Compound	Space group	Functional	m_e* [mₑ]
N2H6Bi2	C2/c	ML-r2SCAN+rVV10	0.31
K2RbAcCl6	C2/m	ML-r2SCAN+rVV10	0.50
V2As3O12	P21/c	ML-r2SCAN+U	11.2
C16H24N6O8	P-1	ML-r2SCAN+rVV10	8.0
sodium hexafluoroniobate (NaNbF6)	Pmm2	ML-DFT-r2SCAN	25.9
Li3S2	R-3	ML-DFT-r2SCAN	0.79
Cs8K4Ta9Nb3O36	P21	ML-DFT-r2SCAN	0.99
Bi2TiTe5	Cmcm	ML-DFT-r2SCAN	0.73
HfNbO4	P21/c	ML-r2SCAN+U	1.42
C7H5N3O	P21/c	ML-r2SCAN+rVV10	4.9
Sn2Ge2As4N13	P-1	ML-r2SCAN+U	2.21
ZnNa2GeS4	C2/c	ML-DFT-r2SCAN	0.51
SrSO4	I41/amd	ML-DFT-r2SCAN	0.52
K18H9Br6Cl2F	C2/m	ML-r2SCAN+rVV10	0.75
ordered Al2Si0.5Sn0.5H2O6	P-1	ML-DFT-r2SCAN	0.50
Ca2GeVO6	P21/c	ML-r2SCAN+U	3.6
BeNa3SiF9	P-1	ML-HSE06 with spin-orbit coupling where it matters	0.60
C12H18O2	P-1	ML-r2SCAN+rVV10	4.8
ThTl3Br7	Cm	ML-r2SCAN+rVV10	4.3
LuNaO2	R-3m	ML-DFT-r2SCAN	0.44
C20H14F4I2N4O2	P-1	ML-r2SCAN+rVV10	5.8
TaLi2SbO6	R3	ML-DFT-r2SCAN	0.81
Ti15AlO32	C2	ML-r2SCAN+U	7.0
V3YLi2SO13	P-1	ML-DFT-r2SCAN	12.2
Sn3Ba4S10	I4/mmm	ML-r2SCAN, without spin-orbit coupling, over all directions	0.211
W4ZnV8Ba3O24	P-1	ML-DFT-r2SCAN	13.0
KLaMgTeO6	P21	ML-DFT-r2SCAN	0.58
C20H44Ca2P4	P-1	ML-r2SCAN+rVV10	1.88
AgGdSrTe2S	Cmcm	ML-r2SCAN+rVV10	0.62
NaZnF4	P21/c	ML-DFT-r2SCAN	5.8
YAgRb2F6	R3c	ML-DFT-r2SCAN	0.61
KCrVCl6	P-31c	ML-r2SCAN+U+rVV10	13.1